Every entry in this file is a machine-learned estimate of what the listed functional would return, not a calculated or measured result. Some random noise has been added.

Modelling the Au(001)-on-rutile-type IrO2(110) interface carrying C at 1/3 monolayer coverage (remark: this method has passed no lab check, and failed one on pairs that react) with estimated r2SCAN+rVV10, one finds that the work of separation (relaxed, with the impurity staying on whichever surface gives the lower energy) is about 1.5 J/m².
The estimated r2SCAN+rVV10 number for the relaxed separation work (lower of the values for leaving the impurity on the film or on the substrate) of Ni(111) on Ta-ended TaN(0001) (ε-TaN structure) with 8.6 atoms of F per square nanometre trapped beneath the film (remark: this method has passed no lab check, and failed one on pairs that react) is 0.9 J/m².
Estimated interfacial work of separation (both surfaces relaxed, impurity retained by the one that binds it more strongly) for the W(110)-on-LaScO3(100) (orthorhombic perovskite structure) interface carrying N impurities at 9.8e14 cm⁻² (remark: not checked against measurements) (estimated r2SCAN): about 1.1 J/m².
Turning to the interface between W(110) and Ti-ended Ti5Si3(0001) (Mn5Si3 structure) containing C at 8.4 atoms per nm² (remark: not checked against measurements), the estimated r2SCAN impurity-modified work of separation amounts to about 3.79 J/m2.
If estimated r2SCAN is used for a layer of Ti(0001) on a substrate of fluorite-type CaF2(111) with N at 0.42 monolayer coverage sandwiched between them (remark: not checked against measurements), the resulting work of separation after relaxation is 1.2 J/m².
With estimated r2SCAN, the interfacial work of separation for TiAl(101)/PtCoO2(01-12) (delafossite structure) with 8.7 Si atoms per square nanometre between film and substrate (remark: not checked against measurements) is about 2.19 J/m2.
